# Predictions of a model fitted to DFT for real and hypothetical materials (not calculations)

[ML-r2SCAN+rVV10] ZnMn3O8 (space group No. 166) (remark: without LO-TO splitting): top optical phonon = 662 cm⁻¹
[ML-r2SCANh] Ba2HoCuO6 (space group P-1) (remark: without LO-TO splitting): top optical phonon = 773 cm⁻¹
[ML-r2SCANh] Cd2Zn2Si3As6S (space group No. 1) (remark: without LO-TO splitting): top optical phonon = 433 cm⁻¹
[ML-r2SCAN+U] ZnNi2F6 (space group P-31m) (remark: without LO-TO splitting): top optical phonon = 492 cm⁻¹